Rough figures, taken from calculations and perturbed at random.

The approximate HSE06 + spin-orbit coupling valence band offset Ev(first layer) − Ev(second layer) for the InAsP (P content 6.25%)/InAsP (P content 37.5%) heterojunction, strained to InAs (001) is 0.1 eV.
Question: For the InGaSb (In content 31.25%)/InAsSb (Sb content 37.5%) heterojunction, strained to GaSb (001) (remark: a layer has next to no gap), what is the valence band offset Ev(first layer) − Ev(second layer) in approximate HSE06 + spin-orbit coupling? Answer: 0.48 eV.
[approximate HSE06 + spin-orbit coupling] The valence band offset Ev(first layer) − Ev(second layer) for the AlGaN (Al content 93.75%)/AlGaN (Al content 6.25%) heterojunction, strained to GaN (0001) (remark: this method failed a lab check: barrier for holes) is about -0.4 eV.
The approximate HSE06 + spin-orbit coupling result for the valence band offset Ev(first layer) − Ev(second layer) of CdTe/Hg0.3125Cd0.6875Te on CdTe(110) is -0.1 eV.
The approximate HSE06 + spin-orbit coupling data give the valence band offset Ev(first layer) − Ev(second layer) for the AlAsSb (Sb content 50%)/AlAsSb (Sb content 68.75%) heterojunction, strained to InP (001) as -0.4 eV.
For Al0.75Ga0.25P0.625Sb0.375/In0.125Ga0.875As0.5625P0.4375 on GaAs(001), we find the approximate HSE06 + spin-orbit coupling valence band offset Ev(first layer) − Ev(second layer) to be 0.33 eV.
